- TiSi2(021) [Cmcm]/cubic CuBr(110) contact: ML-r2SCAN+rVV10 with HSE06 band edges (remark: this method failed a lab check) φBn 1.18 eV